Machine-learning estimates (not calculations).

[ML-r2SCAN+rVV10] P63/mmc Co(10-10) on P3121 Te(10-10), fit 2 (remark: this method failed a lab check): work of separation = 2.15 J/m²
[ML-r2SCAN+rVV10] cubic TiPtGe(100) on an orthorhombic BaTiO3(010) substrate (remark: this method failed a lab check): work of separation = 1.65 J/m²
[ML-r2SCAN+rVV10] tetragonal Ba2ZnN2(001) on a tetragonal CuBSe2(101) substrate (remark: this method failed a lab check): work of separation = 1.01 J/m²
[ML-r2SCAN+rVV10] bcc Mo(100) on a CdSb-type ZnAs(010) substrate (remark: this method failed a lab check): work of separation = 3.07 J/m²
[ML-r2SCAN+rVV10] orthorhombic Sb2S3(100) on a cubic AcH2(110) substrate (remark: this method failed a lab check): work of separation = 1.67 J/m²
[ML-r2SCAN+rVV10] F-43m BN(100) on P-3m1 CaZn2As2(10-11) (remark: this method failed a lab check): work of separation = 1.11 J/m²
[ML-r2SCAN+rVV10] Fm-3m SrF2(111) on Pmc21 AlGaN2(010) [wurtzite (10-10)] (remark: this method failed a lab check): work of separation = 0.96 J/m²
[ML-r2SCAN+rVV10] bcc Ta(110) on a cubic TiC(100) substrate (remark: this method failed a lab check): work of separation = 4.19 J/m²
[ML-r2SCAN+rVV10] trigonal V6C5(0001) on a trigonal TiTe2(0001) substrate (remark: this method failed a lab check): work of separation = 1.25 J/m²
[ML-r2SCAN+rVV10] hexagonal LaZn5(0001) on an α-CdP2(100) substrate (remark: this method failed a lab check): work of separation = 1.34 J/m²
[ML-r2SCAN+rVV10] cubic Ca(110) on an orthorhombic Ca2SiO4(010) substrate (remark: this method failed a lab check): work of separation = 1.10 J/m²
[ML-r2SCAN+rVV10] cubic InSb(110) on a tetragonal HfO2(101) substrate (remark: this method failed a lab check): work of separation = 0.44 J/m²
[ML-r2SCAN+rVV10] η′-Cu6Sn5(100) on a cubic K2Pt(110) substrate (remark: this method failed a lab check): work of separation = 1.33 J/m²
[ML-r2SCAN+rVV10] tetragonal LiOH(001) on a tetragonal ZrO2(101) substrate (remark: this method failed a lab check): work of separation = 0.56 J/m²
[ML-r2SCAN+rVV10] P42/mnm RuO2(110) on Pm-3m AuZn(110) (remark: this method failed a lab check): work of separation = 1.80 J/m²
[ML-r2SCAN+rVV10] cubic ZrRu(100) on a hexagonal ZnO(10-10) substrate (remark: this method failed a lab check): work of separation = 2.82 J/m²
[ML-r2SCAN+rVV10] Cmcm InI(010) on Fm-3m K2PtCl6(111) (remark: this method failed a lab check): work of separation = 0.27 J/m²
[ML-r2SCAN+rVV10] cubic ZnSe(110) on a palmierite-type Ba3P2O8(0001) substrate, fit 2 (remark: this method failed a lab check): work of separation = 0.22 J/m²
[ML-r2SCAN+rVV10] bcc K(111) on a zinc-blende AlSb(111)B substrate (remark: this method failed a lab check): work of separation = 1.09 J/m²
[ML-r2SCAN+rVV10] monoclinic Ni3Sn4(100) on an orthorhombic AlInN2(100) [wurtzite (11-20)] substrate (remark: this method failed a lab check): work of separation = 2.31 J/m²
[ML-r2SCAN+rVV10] tetragonal Co2B(101) on a wurtz-stannite AgCd2GaS4(010) substrate (remark: this method failed a lab check): work of separation = 1.71 J/m²
[ML-r2SCAN+rVV10] orthorhombic Ir3Si4(100) on a cubic SiC2N4(111) substrate, fit 2 (remark: this method failed a lab check): work of separation = 1.60 J/m²
[ML-r2SCAN+rVV10] tetragonal ZrO2(101) on a fergusonite GdNbO4(110) substrate (remark: this method failed a lab check): work of separation = 1.62 J/m²
[ML-r2SCAN+rVV10] α-MoB(001) on an orthorhombic GeAsSe(001) substrate (remark: this method failed a lab check): work of separation = 1.02 J/m²
[ML-r2SCAN+rVV10] orthorhombic TiGe2(111) on a Nb8Ge5(0001) (R-3m) substrate (remark: this method failed a lab check): work of separation = 3.15 J/m²
[ML-r2SCAN+rVV10] P4/mbm V3B2(100) on Fd-3m CoAl2O4(100) (remark: this method failed a lab check): work of separation = 3.84 J/m²
[ML-r2SCAN+rVV10] trigonal CaZn2As2(10-11) on a monoclinic SrNb2O6(010) substrate (remark: this method failed a lab check): work of separation = 0.76 J/m²
[ML-r2SCAN+rVV10] hexagonal Zr3Al3C5(0001) on a hexagonal MoS2(0001) substrate, fit 2 (remark: this method failed a lab check): work of separation = 1.39 J/m²
[ML-r2SCAN+rVV10] trigonal SnSe2(0001) on a rhombohedral Fe2O3(0001) substrate (remark: this method failed a lab check): work of separation = 0.59 J/m²
[ML-r2SCAN+rVV10] trigonal Ta2C(0001) on a cubic InAs(110) substrate (remark: this method failed a lab check): work of separation = 2.80 J/m²
[ML-r2SCAN+rVV10] P63/mmc WSe2(0001) on P63mc GaN(11-20) (remark: this method failed a lab check): work of separation = 0.40 J/m²
[ML-r2SCAN+rVV10] hexagonal NiAs(10-10) on a tetragonal YSi2(001) substrate (remark: this method failed a lab check): work of separation = 1.60 J/m²